Estimated by a model fitted to DFT

ML-predicted hybrid DFT (HSE06) run on hexagonal gallium(III) nitride, C–Fe defect pair (C_N–Feᵢ) (remark: shallow levels aren't counted) finished: transition level above valence band (+1/0) = 1.86 eV
ML-predicted hybrid DFT (HSE06) run on zinc-blende ZnSe, Li–C defect pair (Li_Zn–Cᵢ) (remark: shallow levels aren't counted) finished: transition level above valence band (+1/0) = 1.03 eV
ML-estimated hybrid DFT (HSE06) run on w-aluminum nitride, Ga–La defect pair (Ga_N–La_Al) (remark: shallow levels aren't counted) finished: transition level above valence band (+4/+3) = 1.01 eV
estimated hybrid DFT (HSE06) run on zinc-blende silicon carbide, Au–P defect pair (Au_C–P_Si) (remark: shallow levels aren't counted) finished: transition level above valence band (0/-1) = 1.49 eV